Surrogate-model predictions

[ML-predicted r2SCAN+rVV10] film of In₄Se₃(010) on RbAu(100): interface separation energy = 0.46 J/m²
[ML-predicted r2SCAN+rVV10] film of NdMg₂(100) on BaO(100) (remark: this method failed a lab check: work of separation): interface separation energy = 1.08 J/m²
[ML-predicted r2SCAN+rVV10] film of VN(100) on MgMoN₂(0001) (remark: this method failed a lab check: work of separation): interface separation energy = 1.89 J/m²
[ML-predicted r2SCAN+rVV10] film of Mo₃Ga(111) on ZrSiSe(001): interface separation energy = 1.75 J/m²
[ML-predicted r2SCAN+rVV10] Ce(111) on top of O-terminated PtCoO₂(0001) (remark: this method has passed no lab check, and failed one on pairs that react): work of interfacial separation per unit area = 5 J/m²
[ML-predicted r2SCAN+rVV10] film of Ir(110) on NdPt₂(100): interface separation energy = 4.57 J/m²
[ML-predicted r2SCAN+rVV10] Cmcm YSi(111) on I41/amd HfSiO4(101) (remark: this method failed a lab check: work of separation): interface separation energy = 2.05 J/m²
[ML-predicted r2SCAN+rVV10] P6422 TaSi2(0001) on P63/mmc Co(10-10): interface separation energy = 5.33 J/m²